Estimated by a model fitted to DFT

{"compound": "baddeleyite-type hafnium oxide", "system": "defect pair of Cr in an interstitial position and Cu in an interstitial position", "method": "estimated HSE06 hybrid DFT", "remark": "shallow levels aren't counted", "E(3+/4+) - E_VBM [eV]": 1.93}